# Neural-network predictions for real and hypothetical materials (not first-principles results)

monolayer MoSi₂N₄/TiTe₂ by ML-r2SCAN+rVV10 with HSE06 band edges (remark: this method failed a lab check) -> n-type barrier height 1.4 eV